Surrogate-model predictions

I4/mmm Ca2ZnN2(001) on I-42m Cu2CdSnS4(001) was studied in estimated r2SCAN+rVV10, where its work of interfacial separation equals 0.86 J/m^2.

a CuMnAs (001) [P4/nmm]/MgSiN<sub>2</sub> (100) [Pna2<sub>1</sub>] stack was studied in estimated r2SCAN+rVV10 (remark: this method failed a lab check: work of separation), where its work of interfacial separation equals 1.98 J/m^2.

a C (0001) [P6<sub>3</sub>/mmc]/Li<sub>3</sub>P (10-10) [P6<sub>3</sub>/mmc] stack was studied in estimated r2SCAN+rVV10 (remark: this method failed a lab check: work of separation), where its work of interfacial separation equals 0.27 J/m^2.

Within estimated r2SCAN+rVV10, Ca(001) on C-ended Ti3AlC(111) (antiperovskite structure) (remark: this method has passed no lab check, and failed one on pairs that react) is found to have a work of separation (WoS) of 2.32 J/m^2.

Within estimated r2SCAN+rVV10, a V<sub>2</sub>AlC (10-10) [P6<sub>3</sub>/mmc]/TiRu (100) [Pm-3m] stack is found to have a work of interfacial separation of 3.01 J/m^2.

a V<sub>2</sub>C (010) [Pbcn]/TlSbTe<sub>2</sub> (0001) [R-3m] stack was studied in estimated r2SCAN+rVV10 (remark: this method failed a lab check: work of separation), where its work of interfacial separation equals 1.18 J/m^2.

a ZrRh<sub>3</sub> (110) [Pm-3m]/Bi (01-12) [R-3m] stack was studied in estimated r2SCAN+rVV10, where its work of interfacial separation equals 2.96 J/m^2.

a Hf<sub>3</sub>Te<sub>2</sub> (001) [I4/mmm]/TaN (10-11) [P-6m2] stack was studied in estimated r2SCAN+rVV10, where its work of interfacial separation equals 1.67 J/m^2.